Surrogate-model predictions

[estimated r2SCAN+rVV10] Pm-3m NdZn(110) on I-42d AgGaTe2(110) (remark: this method failed a lab check: work of separation): ideal work of separation = 1.57 J m⁻²
[estimated r2SCAN+rVV10] I4/mmm WSi2(101) on I4/mmm Na2HgO2(001) (remark: this method failed a lab check: work of separation): ideal work of separation = 0.84 J m⁻²
[estimated r2SCAN+rVV10] F-43m CdSe(110) on P-4m2 InGaSb2(100) [zincblende (110)]: ideal work of separation = 1 J m⁻²
[estimated r2SCAN+rVV10] Fm-3m LiBr(100) on P-3m1 CaI2(0001): ideal work of separation = 0.18 J m⁻²
[estimated r2SCAN+rVV10] Pd (111)/LiF (110) (rock salt type) stack (remark: this method failed a lab check: a work of adhesion's change between two substrates): ideal work of separation = 0.66 J m⁻²
[estimated r2SCAN+rVV10] film of Pd3Sn (110) on PbZrO3 (001) (remark: this method failed a lab check: work of separation): ideal work of separation = 1.51 J m⁻²
[estimated r2SCAN+rVV10] film of CuSe2 (010) on FeNi3 (100): ideal work of separation = 2.42 J m⁻²
[estimated r2SCAN+rVV10] P-6m2 WC(10-10) on Fd-3m MgAl2O4(100) (remark: this method failed a lab check: work of separation): ideal work of separation = 1.38 J m⁻²